# Machine-learning estimates for possibly hypothetical materials (not calculations)

Sr0.5Ca0.5Hf0.25Sn0.75O3/KNb0.25Sb0.75O3 interface, coherently strained to (001)-oriented SrTiO3
functional: an ML model of a dielectric-dependent hybrid+SOC
remark: this method failed a lab check
CBO (KNb0.25Sb0.75O3 relative to Sr0.5Ca0.5Hf0.25Sn0.75O3): -2.3 eV

KTaO3/Ba0.5Ca0.5TiO3 interface, coherently strained to (001)-oriented K0.5Na0.5NbO3
functional: an ML model of a dielectric-dependent hybrid+SOC
remark: this method failed a lab check
CBO (Ba0.5Ca0.5TiO3 relative to KTaO3): -0.1 eV

NaSbO3/AgTa0.5Sb0.5O3 interface, coherently strained to (001)-oriented CaTiO3
functional: an ML model of a dielectric-dependent hybrid+SOC
remark: this method failed a lab check
CBO (AgTa0.5Sb0.5O3 relative to NaSbO3): 1.2 eV

BaTiO3/SrZr0.25Ti0.75O3 interface, coherently strained to (001)-oriented BaZr0.5Ti0.5O3
functional: an ML model of a dielectric-dependent hybrid+SOC
remark: this method failed a lab check
CBO (SrZr0.25Ti0.75O3 relative to BaTiO3): 0.2 eV

KTaO3/La0.5Y0.5ScO3 interface, coherently strained to (001)-oriented SrGeO3
functional: an ML model of a dielectric-dependent hybrid+SOC
remark: this method failed a lab check
CBO (La0.5Y0.5ScO3 relative to KTaO3): 2.7 eV

β-(In0.25Ga0.75)2O3/β-AlGaO3 interface, coherently strained to (−201)-oriented β-Al1.5Ga0.5O3
functional: an ML model of a dielectric-dependent hybrid+SOC
remark: this method failed a lab check
CBO (β-AlGaO3 relative to β-In0.5Ga1.5O3): 1.3 eV

KTaO3/AgNbO3 interface, coherently strained to (001)-oriented LaGaO3
functional: an ML model of a dielectric-dependent hybrid+SOC
remark: this method failed a lab check
CBO (AgNbO3 relative to KTaO3): -0.6 eV

β-(Al0.75In0.25)2O3/β-(Al0.25Ga0.75)2O3 interface, coherently strained to (001)-oriented β-Al0.5Ga1.5O3
functional: an ML model of a dielectric-dependent hybrid+SOC
remark: this method failed a lab check
CBO (β-Al0.5Ga1.5O3 relative to β-Al1.5In0.5O3): -0.4 eV